Estimated by a model fitted to DFT

Formula & Symmetry & Case & Method & Remark & Result \\
\hline
HfO2 & Pca2_1 & N(O)–Re(Hf) & estimated DFT-HSE06 & shallow levels aren't counted & charge-state transition level (5−/6−) referenced to the VBM 5.86 eV \\
beta-Ga2O3 & - & Be(Ga)–Cu(i) & surrogate DFT-HSE06 & shallow levels aren't counted & charge-state transition level (2+/+) referenced to the VBM 0.48 eV \\
4H-SiC & - & P(C)–Y(C) & ML-DFT-HSE06 & shallow levels aren't counted & charge-state transition level (3+/2+) referenced to the VBM 0.39 eV \\
rutile GeO2 & P4_2/mnm & C(O)–F(O) & ML-estimated DFT-HSE06 & shallow levels aren't counted & charge-state transition level (+/0) referenced to the VBM 1.83 eV \\
alpha-quartz SiO2 & - & Fe(Si)–V(Si) & ML-DFT-HSE06 & shallow levels aren't counted & charge-state transition level (−/2−) referenced to the VBM 4.2 eV \\
ordered Hf0.5Zr0.5O2 & Pc & F(O)–Mn(Hf), chemically ordered alloy & estimated DFT-HSE06 & shallow levels aren't counted & charge-state transition level (+/0) referenced to the VBM 1.7 eV \\